Estimates, from a fitted model

Columns: ML-estimated heat conductivity [W/(m K)]; ML-estimated linear expansion coefficient [10⁻⁶/K]
Ho5Si2P2: 3.33, 11
SrS4Pd2: 2.16, 13
BiI0.28Br0.72: 0.60, 27
ScZrS: 16.9, 10
LiY0.82Lu0.18F4: 4.57, 13
CoSi3P4: 11.0, 6.2
CeSBiTe2: 0.58, 15
Mg2PbO4: 5.7, 9
Sr0.03Ca0.97F2: 7.2, 20
SnHfNd: 7.2, 10
Fe4Ca3O9: 6.2, 11
ZrEuI6: 0.64, 24
Cu0.55Ag0.4InTe1.98S0.02: 1.50, 8
AsC2Rh5: 10.6, 10
HfSiSn: 23.0, 11
BeAl1.99Cr0.01O4: 31.2, 7.5
LiSrN: 3.42, 15
WZrLi2O6: 3.40, 12
BiCaK: 1.77, 21
R-3 Si2O3F2: 4.72, 16
BiCoTm: 1.89, 13
Pnma BeFe1.982Cr0.018O4: 9.2, 9
BiLuO3: 1.67, 10
Pb0.6Sn0.4S: 0.54, 19